Estimates for ideal, clean interfaces

compound; method; remark; W_sep [J m-2]
monoclinic SrBiO3 (011)/tetragonal BaCu2O2 (100) junction; ML-estimated r2SCAN+rVV10; -; 1
cubic Ar (100)/cubic AlSb (110) junction; ML-estimated r2SCAN+rVV10; -; 0.13
rhombohedral LaCuO3 (10-14)/tetragonal V3S (100) junction; ML-estimated r2SCAN+rVV10; -; 4.53
tetragonal TiGa3 (001)/hexagonal Ti2InN (0001) junction; ML-estimated r2SCAN+rVV10; -; 4.31
cubic TiRu (111)/cubic HfN (100) junction; ML-estimated r2SCAN+rVV10; -; 3.29
AgMg (110) bonded to LaGaO3 (010); ML-estimated r2SCAN+rVV10; this method failed a lab check: a work of adhesion's change between two substrates; 2.43
cubic Pt (100)/orthorhombic Pt3Ge2 (001) junction; ML-estimated r2SCAN+rVV10; -; 3.32
orthorhombic ZrGe2 (010)/hexagonal ThIr5 (10-10) junction; ML-estimated r2SCAN+rVV10; -; 3.7
tetragonal Hf2Ge (101)/orthorhombic BaPd (111) junction; ML-estimated r2SCAN+rVV10; -; 1.83
orthorhombic ZrSi (001)/trigonal Ag2F (01-11) junction; ML-estimated r2SCAN+rVV10; -; 2.3
cubic AlAs (110)/orthorhombic Ag5SbS4 (010) junction; ML-estimated r2SCAN+rVV10; -; 0.88
tetragonal BaSrTi2O6 (110) [perovskite (100)]/tetragonal SrHCl (001) junction; ML-estimated r2SCAN+rVV10; -; 0.79
cubic ZrRh3 (100)/cubic ZrW2 (111) junction; ML-estimated r2SCAN+rVV10; -; 5.84
I4/mcm Ta2B(211) on Cmcm FeAl6(001); ML-estimated r2SCAN+rVV10; -; 3.95
Fm-3m TbAs(100) on P-43m Cu3TaTe4(100); ML-estimated r2SCAN+rVV10; this method failed a lab check: work of separation; 0.85
tetragonal Gd2BiO2 (101)/cubic TmMg (100) junction; ML-estimated r2SCAN+rVV10; -; 2.42
tetragonal Hf2Si (211)/trigonal Hf2N2S (01-11) junction; ML-estimated r2SCAN+rVV10; this method failed a lab check: work of separation; 1.92
tetragonal Pd4Se (100)/tetragonal WSi2 (110) junction; ML-estimated r2SCAN+rVV10; -; 3.9
orthorhombic ZnGeN2 (010)/trigonal GeO2 (10-10) junction; ML-estimated r2SCAN+rVV10; -; 2.91
cubic ZnAl2S4 (110)/tetragonal AgAlTe2 (101) junction; ML-estimated r2SCAN+rVV10; -; 0.5
tetragonal Mo5Si3 (110)/cubic CoGa (110) junction; ML-estimated r2SCAN+rVV10; -; 3.63
rhombohedral As (0001)/cubic AgCl (110) junction; ML-estimated r2SCAN+rVV10; this method failed a lab check: work of separation; 0.57
tetragonal Hf3Ge2 (110)/orthorhombic Sr2SnS4 (010) junction; ML-estimated r2SCAN+rVV10; this method failed a lab check: work of separation; 2.14
Fm-3m TaN(100) on Pca21 HfO2(100); ML-estimated r2SCAN+rVV10; this method failed a lab check: work of separation; 2.33
cubic PtSn2 (111)/tetragonal Ir3Si (110) junction; ML-estimated r2SCAN+rVV10; -; 3.07
hexagonal Tl (10-11)/tetragonal CuAu (101) junction; ML-estimated r2SCAN+rVV10; -; 1.58
cubic HfIr3 (100)/rhombohedral Ca2PI (10-14) junction; ML-estimated r2SCAN+rVV10; this method failed a lab check: work of separation; 2.19
rhombohedral Bi2Te2Se (0001)/hexagonal CdS (0001)A junction; ML-estimated r2SCAN+rVV10; -; 0.26
Pd (111) bonded to ZrC (110); ML-estimated r2SCAN+rVV10; this method has passed no lab check, and failed one on pairs that react; 4.5
Ir (001) bonded to V2C (110); ML-estimated r2SCAN+rVV10; this method has passed no lab check, and failed one on pairs that react; 5.81
Fm-3m ScB12(110) on R-3m B6P(10-11); ML-estimated r2SCAN+rVV10; this method failed a lab check: work of separation; 4.34
cubic CuI (110)/cubic NaBr (100) junction; ML-estimated r2SCAN+rVV10; -; 0.21